Machine-learning estimates for known or invented materials:

According to ML-HSE, BiCd₄O(AlO₃)₃ in Cm has an estimated band gap of 2.8 eV.
According to ML-HSE06 + SOC, the junction between Hg₀.₄₃₇₅Zn₀.₂₅Cd₀.₃₁₂₅Se and GaSb, coherently strained to (110)-oriented Zn₀.₅₆₂₅Mg₀.₄₃₇₅Te (remark: this method failed a lab check) has a valence band discontinuity ΔE_v (positive if higher in Hg₀.₄₃₇₅Zn₀.₂₅Cd₀.₃₁₂₅Se) of -1.0 eV.
At the ML-r²SCAN level, Sc₄TaN₅ in P-6 shows an electron-phonon resistivity at 300 K of 31 μΩ-cm.
According to ML-r²SCAN, Au₄Zn₅ in I4/mmm has an intraband plasma frequency of 8.1 eV.